{"formula": "AlPt2Zn", "sg": "P4/mmm", "xc": "ML-r2SCAN", "σ_abs/V for a small spherical nanoparticle in water at λ = 700–1350 nm [μm²/μm³]": 5.6}
{"formula": "IrNb6Sn", "sg": "Pm-3", "xc": "ML-r2SCAN", "σ_abs/V for a small spherical nanoparticle in water at λ = 700–1350 nm [μm²/μm³]": 2.8}
{"formula": "Ni2SbF8", "sg": "C2/m", "xc": "ML-r2SCAN+rVV10", "σ_abs/V for a small spherical nanoparticle in water at λ = 700–1350 nm [μm²/μm³]": 6.9}
{"formula": "Hf2Pd9Zn", "sg": "P4/mmm", "xc": "ML-r2SCAN", "σ_abs/V for a small spherical nanoparticle in water at λ = 700–1350 nm [μm²/μm³]": 4.1}
{"formula": "LaRh3Sn2", "sg": "C2/m", "xc": "ML-r2SCAN", "σ_abs/V for a small spherical nanoparticle in water at λ = 700–1350 nm [μm²/μm³]": 4.9}
{"formula": "HfNbTm4", "sg": "I-4m2", "xc": "ML-r2SCAN", "σ_abs/V for a small spherical nanoparticle in water at λ = 700–1350 nm [μm²/μm³]": 5.1}
{"formula": "Tc3P", "sg": "R-3", "xc": "ML-r2SCAN", "σ_abs/V for a small spherical nanoparticle in water at λ = 700–1350 nm [μm²/μm³]": 2.7}
{"formula": "NbV2In2", "sg": "C2/m", "xc": "ML-r2SCAN", "σ_abs/V for a small spherical nanoparticle in water at λ = 700–1350 nm [μm²/μm³]": 3.8}
{"formula": "GeSb3", "sg": "R-3m", "xc": "ML-r2SCAN+rVV10", "σ_abs/V for a small spherical nanoparticle in water at λ = 700–1350 nm [μm²/μm³]": 2.8}
{"formula": "AlIn12La3Pd4Rh3", "sg": "P3", "xc": "ML-r2SCAN", "σ_abs/V for a small spherical nanoparticle in water at λ = 700–1350 nm [μm²/μm³]": 5.3}
{"formula": "Ga2Ge4LaSc", "sg": "Immm", "xc": "ML-r2SCAN", "σ_abs/V for a small spherical nanoparticle in water at λ = 700–1350 nm [μm²/μm³]": 3.7}
{"formula": "C6Mo2Ti5Zn2", "sg": "P-3m1", "xc": "ML-r2SCAN", "σ_abs/V for a small spherical nanoparticle in water at λ = 700–1350 nm [μm²/μm³]": 4.8}
{"formula": "Ge2P2Rh5", "sg": "P4/mmm", "xc": "ML-r2SCAN", "σ_abs/V for a small spherical nanoparticle in water at λ = 700–1350 nm [μm²/μm³]": 4.0}
{"formula": "Al11Fe12N33", "sg": "Immm", "xc": "ML-r2SCAN", "σ_abs/V for a small spherical nanoparticle in water at λ = 700–1350 nm [μm²/μm³]": 4.9}
{"formula": "AlIr2Sc2", "sg": "Immm", "xc": "ML-r2SCAN", "σ_abs/V for a small spherical nanoparticle in water at λ = 700–1350 nm [μm²/μm³]": 6.5}
{"formula": "BC2Ti4", "sg": "Cmcm", "xc": "ML-r2SCAN", "σ_abs/V for a small spherical nanoparticle in water at λ = 700–1350 nm [μm²/μm³]": 5.8}
{"formula": "Al2Ga9Y3", "sg": "Immm", "xc": "ML-r2SCAN", "σ_abs/V for a small spherical nanoparticle in water at λ = 700–1350 nm [μm²/μm³]": 3.0}
{"formula": "NiSnTb", "sg": "Pnma", "xc": "ML-r2SCAN", "σ_abs/V for a small spherical nanoparticle in water at λ = 700–1350 nm [μm²/μm³]": 7.0}
{"formula": "Ba2Rh2Si", "sg": "P-43m", "xc": "ML-r2SCAN", "σ_abs/V for a small spherical nanoparticle in water at λ = 700–1350 nm [μm²/μm³]": 6.7}
{"formula": "Au6In2LaPd4", "sg": "P6/mmm", "xc": "ML-r2SCAN", "σ_abs/V for a small spherical nanoparticle in water at λ = 700–1350 nm [μm²/μm³]": 5.3}
{"formula": "Ag2BiSbSr2", "sg": "P-6m2", "xc": "ML-r2SCAN+rVV10", "σ_abs/V for a small spherical nanoparticle in water at λ = 700–1350 nm [μm²/μm³]": 1.4}
{"formula": "Au2Co5Sc", "sg": "I4/mmm", "xc": "ML-r2SCAN", "σ_abs/V for a small spherical nanoparticle in water at λ = 700–1350 nm [μm²/μm³]": 4.0}
{"formula": "Ti2Al9Ni4Pt2N", "sg": "P4mm", "xc": "ML-r2SCAN", "σ_abs/V for a small spherical nanoparticle in water at λ = 700–1350 nm [μm²/μm³]": 6.2}
{"formula": "S3V2Zr4", "sg": "P4/nmm", "xc": "ML-r2SCAN", "σ_abs/V for a small spherical nanoparticle in water at λ = 700–1350 nm [μm²/μm³]": 5.0}
{"formula": "CuPd4Si2", "sg": "Cmmm", "xc": "ML-r2SCAN", "σ_abs/V for a small spherical nanoparticle in water at λ = 700–1350 nm [μm²/μm³]": 5.2}
{"formula": "GeRh2Si2", "sg": "I4/mmm", "xc": "ML-r2SCAN", "σ_abs/V for a small spherical nanoparticle in water at λ = 700–1350 nm [μm²/μm³]": 5.3}
{"formula": "U2Cd2Si", "sg": "P4/mbm", "xc": "ML-r2SCAN", "σ_abs/V for a small spherical nanoparticle in water at λ = 700–1350 nm [μm²/μm³]": 4.5}
{"formula": "Ge6MgPt4Y7", "sg": "Cmc2_1", "xc": "ML-r2SCAN", "σ_abs/V for a small spherical nanoparticle in water at λ = 700–1350 nm [μm²/μm³]": 5.5}
{"formula": "Ga2Ir9LaRh3Ru", "sg": "R3m", "xc": "ML-r2SCAN", "σ_abs/V for a small spherical nanoparticle in water at λ = 700–1350 nm [μm²/μm³]": 2.7}
{"formula": "Al2Co9Cu2Ir9Zn2", "sg": "Cmmm", "xc": "ML-r2SCAN", "σ_abs/V for a small spherical nanoparticle in water at λ = 700–1350 nm [μm²/μm³]": 3.8}
{"formula": "Si5TiZr6", "sg": "C2/m", "xc": "ML-r2SCAN", "σ_abs/V for a small spherical nanoparticle in water at λ = 700–1350 nm [μm²/μm³]": 5.4}
{"formula": "CdPSnZr8", "sg": "P3m1", "xc": "ML-r2SCAN", "σ_abs/V for a small spherical nanoparticle in water at λ = 700–1350 nm [μm²/μm³]": 4.7}